Machine-learning estimates, not calculations

Formula	Method	Work of separation [J/m²]
CaCrO4 (100)/cubic ZrO2 (111)	estimated r2SCAN+rVV10	0.9
V2GaC (10-10)/FeAl6 (100)	estimated r2SCAN+rVV10	1.9